Estimated by a model fitted to DFT

We ran estimated r²SCAN+rVV10 on monoclinic MnPS3(001) on a cubic Cs2GeF6(111) substrate and found that its work of separation is 0.2 J/m². When Pm-3n Mo3Ge(100) on P-4m2 InGaSb2(100) [zincblende (110)] is calculated with estimated r²SCAN+rVV10 (remark: this method failed a lab check: work of separation), the work of separation is 2.4 J/m². When tetragonal Sn(100) on an orthorhombic Co2Si(101) substrate is calculated with estimated r²SCAN+rVV10, the work of separation is 2.9 J/m². When hexagonal CdSe(10-10) on a PbFCl-type BaHBr(001) substrate is calculated with estimated r²SCAN+rVV10, the work of separation is 0.4 J/m². We ran estimated r²SCAN+rVV10 on cubic NbC(100) on an AuCu3-type TmIn3(100) substrate and found that its work of separation is 2.2 J/m². We ran estimated r²SCAN+rVV10 on monoclinic TaAs2(20-1) on a L21 Co2FeAl(100) substrate and found that its work of separation is 3.2 J/m². When tetragonal Ta2Se(001) on a hexagonal SrAgP(10-10) substrate is calculated with estimated r²SCAN+rVV10 (remark: this method failed a lab check: work of separation), the work of separation is 0.5 J/m². We ran estimated r²SCAN+rVV10 on orthorhombic perovskite NaMgF3(001) on a cubic AlP(110) substrate and found that its work of separation is 1.3 J/m². When a Cu(001)/ZrSi(111) (FeB type) stack is calculated with estimated r²SCAN+rVV10 (remark: this method has passed no lab check, and failed one on pairs that react), the work of separation is 2.9 J/m². We ran estimated r²SCAN+rVV10 on cubic Laves phase PrPt2(111) on a X1-La2SiO5(010) substrate (remark: this method failed a lab check: work of separation) and found that its work of separation is 1.6 J/m². We ran estimated r²SCAN+rVV10 on orthorhombic Pd7Se4(110) on a tetragonal CaMoO4(101) substrate (remark: this method failed a lab check: work of separation) and found that its work of separation is 0.8 J/m². When tetragonal MgF2(100) on a cubic CrN(100) substrate is calculated with estimated r²SCAN+rVV10, the work of separation is 1.2 J/m². When Pnnm Ti2Se(100) on F-43m InP(110) is calculated with estimated r²SCAN+rVV10 (remark: this method failed a lab check: work of separation), the work of separation is 2.1 J/m². When bcc Mo(111) on a scheelite-type CaZnF4(001) substrate is calculated with estimated r²SCAN+rVV10 (remark: this method failed a lab check: work of separation), the work of separation is 1.2 J/m². When tetragonal SrNb4O6(001) on a cubic BaNbO3(100) substrate is calculated with estimated r²SCAN+rVV10, the work of separation is 2.9 J/m². When I4/mmm In(110) on I-4 ZnGa2S4(100) is calculated with estimated r²SCAN+rVV10 (remark: this method failed a lab check: work of separation), the work of separation is 0.7 J/m². We ran estimated r²SCAN+rVV10 on NiAs-type RhTe(10-10) on a cubic Co2MnGa(110) substrate and found that its work of separation is 2.3 J/m². When cubic ZrRu(111) on an orthorhombic Pd2B(010) substrate is calculated with estimated r²SCAN+rVV10, the work of separation is 3.9 J/m². We ran estimated r²SCAN+rVV10 on cubic ZrB12(100) on a TaN(10-11) (P-62m) substrate and found that its work of separation is 3.4 J/m². When AlB2-type YSi2(10-11) on an orthorhombic ZrGeTe4(010) substrate is calculated with estimated r²SCAN+rVV10 (remark: this method failed a lab check: work of separation), the work of separation is 0.5 J/m². When Pm-3m TbHg(110) on Pnma Ca2SiO4(010) is calculated with estimated r²SCAN+rVV10 (remark: this method failed a lab check: work of separation), the work of separation is 1.5 J/m². When tetragonal Pd4S(110) on a fcc Al(111) substrate is calculated with estimated r²SCAN+rVV10, the work of separation is 4.3 J/m². We ran estimated r²SCAN+rVV10 on cubic TiIr3(110) on a rhombohedral KPrO2(10-14) substrate (remark: this method failed a lab check: work of separation) and found that its work of separation is 1.4 J/m². When orthorhombic Pd3B(001) on a cubic HfC(100) substrate is calculated with estimated r²SCAN+rVV10, the work of separation is 2.5 J/m².